* LaIn0.75Sc0.25O3/Sr0.5Ca0.5Sn0.25Ti0.75O3 heterojunction, strained to AgTaO3 (001): an ML model of a dielectric-dependent hybrid + SOC (remark: this method failed a lab check) ΔEv (LaSc0.25In0.75O3 relative to Sr0.5Ca0.5Sn0.25Ti0.75O3) 0.3 eV
* β-AlGaO3/β-Al0.5In0.25Ga1.25O3 heterojunction, strained to β-Al1.25In0.25Sc0.5O3 (001): an ML model of a dielectric-dependent hybrid + SOC (remark: this method failed a lab check) ΔEv (β-AlGaO3 relative to β-Al0.5In0.25Ga1.25O3) -0.2 eV
* Sr0.5Ba0.5HfO3/KNb0.5Ta0.5O3 heterojunction, strained to SrZrO3 (001): an ML model of a dielectric-dependent hybrid + SOC (remark: this method failed a lab check) ΔEv (Ba0.5Sr0.5HfO3 relative to KTa0.5Nb0.5O3) -0.6 eV
* CaZr0.75Ti0.25O3/SrSn0.5Ti0.5O3 on LaAl0.75In0.25O3(001): an ML model of a dielectric-dependent hybrid + SOC (remark: this method failed a lab check) ΔEv (CaZr0.75Ti0.25O3 relative to SrSn0.5Ti0.5O3) 0.2 eV
* AgNbO3/SrTiO3 heterojunction, strained to LaScO3 (001): an ML model of a dielectric-dependent hybrid + SOC (remark: this method failed a lab check) ΔEv (AgNbO3 relative to SrTiO3) 0.4 eV
* LaLu0.25Al0.75O3/AgTaO3 heterojunction, strained to PbSn0.5Ti0.5O3 (001): an ML model of a dielectric-dependent hybrid + SOC (remark: this method failed a lab check) ΔEv (LaAl0.75Lu0.25O3 relative to AgTaO3) -0.3 eV
* β-In0.5Al1.5O3/β-AlGaO3 heterojunction, strained to β-Lu2O3 (010): an ML model of a dielectric-dependent hybrid + SOC (remark: this method failed a lab check) ΔEv (β-Al1.5In0.5O3 relative to β-AlGaO3) -0.3 eV
* SrSnO3/K0.5Ag0.5Ta0.25Sb0.75O3 heterojunction, strained to SrTiO3 (001): an ML model of a dielectric-dependent hybrid + SOC (remark: this method failed a lab check) ΔEv (SrSnO3 relative to K0.5Ag0.5Ta0.25Sb0.75O3) -0.8 eV